Machine-learning estimates, not calculations

1. Fd-3m LuIr2(110) on Pm-3m PrHg(110): surrogate r²SCAN+rVV10 work of separation W<sub>sep</sub> 3.45 J/m²
2. P-6m2 WC(10-10) on Pm-3m ScRh3(110): surrogate r²SCAN+rVV10 work of separation W<sub>sep</sub> 4.73 J/m²
3. Rh<sub>2</sub>P(110)/Sc<sub>2</sub>C(0001) stack: surrogate r²SCAN+rVV10 work of separation W<sub>sep</sub> 3.66 J/m²
4. Pt<sub>2</sub>Si(100)/AgCu<sub>2</sub>PS<sub>4</sub>(010) stack: surrogate r²SCAN+rVV10 (remark: this method failed a lab check: work of separation) work of separation W<sub>sep</sub> 1.2 J/m²
5. LiPd(10-10)/SrO(100) stack: surrogate r²SCAN+rVV10 (remark: this method failed a lab check: work of separation) work of separation W<sub>sep</sub> 1.02 J/m²
6. Ni<sub>3</sub>Se<sub>2</sub>(10-11)/cubic GeTe(100) stack: surrogate r²SCAN+rVV10 (remark: this method failed a lab check: work of separation) work of separation W<sub>sep</sub> 0.98 J/m²
7. ZrTe<sub>3</sub>(001)/NbAs<sub>2</sub>(20-1) stack: surrogate r²SCAN+rVV10 work of separation W<sub>sep</sub> 0.52 J/m²
8. WTe<sub>2</sub>(001)/MgAg(111) stack: surrogate r²SCAN+rVV10 work of separation W<sub>sep</sub> 0.82 J/m²